Machine-learning estimates for real and hypothetical materials

Calculations on the Pm-3n V3Sb (100)/Cmc2_1 Rb2Se3 (010) interface with ML-r2SCAN+rVV10 with HSE06 band edges (remark: this method failed a lab check) yield a hole barrier of 1.21 eV. Calculations on the Pnma Ni2Si (001)/F-43m CdS (100) interface, coincidence cell 2 with ML-r2SCAN+rVV10 with HSE06 band edges (remark: this method failed a lab check) yield a hole barrier of 1.55 eV. With ML-r2SCAN+rVV10 with HSE06 band edges, we obtain for Fm-3m Rh(100) on R3m InSe(0001), fit 2 (remark: this method failed a lab check) a hole barrier of 0.77 eV. With ML-r2SCAN+rVV10 with HSE06 band edges, we obtain for R-3m Bi4Se3(0001) on Pmc21 InGaN2(010) [wurtzite (10-10)], fit 3 (remark: this method failed a lab check) a hole barrier of 1.40 eV. With ML-r2SCAN+rVV10 with HSE06 band edges, we obtain for the Pnma TiSi (110)/Fm-3m SrO (100) interface (remark: this method failed a lab check) a hole barrier of 3.70 eV. Calculations on the Fm-3m Ag (100)/Pnma CaZrO3 (100) interface with ML-r2SCAN+rVV10 with HSE06 band edges (remark: this method failed a lab check) yield a hole barrier of 3.88 eV. With ML-r2SCAN+rVV10 with HSE06 band edges, we obtain for Fm-3m Rh(111) on Pna21 MgGeN2(010) (remark: this method failed a lab check) a hole barrier of 2.26 eV. With ML-r2SCAN+rVV10 with HSE06 band edges, we obtain for the I4/mmm NbPd3 (112)/Ama2 Sr2GeSe4 (100) interface (remark: this method failed a lab check) a hole barrier of 1.95 eV. With ML-r2SCAN+rVV10 with HSE06 band edges, we obtain for the Cmcm TiSi2 (010)/Pnma CaSc2O4 (001) interface (remark: this method failed a lab check) a hole barrier of 4.14 eV. Calculations on the P6_3/mmc Zr2InN (0001)/Pmc2_1 AlInN2 (010) [wurtzite (10-10)] interface with ML-r2SCAN+rVV10 with HSE06 band edges (remark: this method failed a lab check) yield a hole barrier of 2.01 eV. Calculations on Pm-3m Pd3Sn(100) on I4122 CdAs2(100), fit 2 with ML-r2SCAN+rVV10 with HSE06 band edges (remark: this method failed a lab check) yield a hole barrier of 0.71 eV. Calculations on Fd-3m NdPt2(111) on I4/mmm Tb2O2Te(101), fit 4 with ML-r2SCAN+rVV10 with HSE06 band edges (remark: this method failed a lab check; 4f levels left out) yield a hole barrier of 1.29 eV.